Ta3OBr7 in P63 by ML-r²SCAN and r²SCAN+rVV10 -> static relative permittivity 8
crystalline CuHf–a-ZrO2 interface by ML-r²SCAN (remark: a learned potential made the glass) -> rigid work of separation 4.1 J m⁻²